| formula | space group | case | theory | remark | acceptor ionization energy (0/−1) [eV] |
|---|---|---|---|---|---|
| O2Si | P3221 | Al_Si center | ML-hybrid DFT (HSE06) | further charges may be stable | 1.33 |
| NaS2Sb | C2/c | N_S center | ML-r2SCAN with HSE06 band edges | further charges may be stable | 0.06 |